## SrZrO3–Ba0.5Sr0.5HfO3 heterointerface, pseudomorphic on Ba0.5Sr0.5HfO3(001)
an ML model of a dielectric-dependent hybrid + spin-orbit coupling results
remark: this method failed a lab check
hole barrier from the first layer into the second: -0.04 eV

## Ca2Al5F19 (P-1)
ML-HSE06 results
predicted band gap: 9.75 eV

## C25H28O4 (P1)
ML-r2SCAN+rVV10 results
hole mass: 14.1 m_e

## amorphous SiO2/HfO2 stack with an oxide layer whose cations are 50% silver and 50% lithium
ML-r²SCAN results
remark: a learned potential made the glass; this method failed a lab check; the HfO2 is largely crystalline
threshold shift: -1.018 V

## orthorhombic BiVO4(001)/HfO2(001) [Pbca] interface, fit 2
ML-r2SCAN+rVV10 results
remark: this method failed a lab check
work of separation: 2.00 J/m²

## Ca2Ti2Al16Sn (P-3m1), neutral Ca vacancy (V(Ca)), calcium chemical potential at its upper limit
ML-r2SCAN+rVV10 results
formation energy: 2.23 eV

## Pr2ZrS5 (Pnma)
ML-HSE06 results
remark: 4f levels left out
predicted band gap: 1.87 eV

## CuGaSeS (I212121), Ho on Cu's site
ML-HSE06 results
remark: further charges may be stable; 4f levels left out
transition level above valence band (+1/0): 1.46 eV

## a-Hf0.49Si0.28Al0.23O1.885
ML-r2SCAN+rVV10 results
remark: a learned potential made the glass
formation energy: -3.38 eV/atom

## amorphous Zn78Zr13Mg9 oxide
ML-r2SCAN+rVV10 results
remark: a learned potential made the glass
Young's modulus: 97 GPa

## AgCd2GaS4 (I-4)
ML-r²SCAN results
electronic permittivity by r2SCAN: 5.89

## AlGaAs2–a-In0.8Ga0.2O1.5 interface
ML-r2SCAN with hybrid band edges results
remark: a learned potential made the glass; this method failed a lab check
electron barrier: -1.73 eV

## Ga2TeSe2 (I4_1md), Ga–Te antisite pair, charge: 0
ML-r2SCAN+rVV10 results
energy to exchange two nearby atoms: 4.17 eV

## Pd3Mo4 (Immm)
ML-r²SCAN results
plasma frequency: 5.54 eV

## Tl6ICl5 (C2/m)
ML-r2SCAN+rVV10 results
hole mass: 0.50 m_e

## monolayer MoSSe (Se side down) on VSe2
ML-r2SCAN+rVV10 results
unrelaxed work of separation: 0.32 J/m²